Surrogate-model predictions

Crystal, Theory, Work of separation [J/m²]
cubic YH₂(111) deposited on orthorhombic Cu₂GeTe₃(101), surrogate r²SCAN+rVV10, 1.28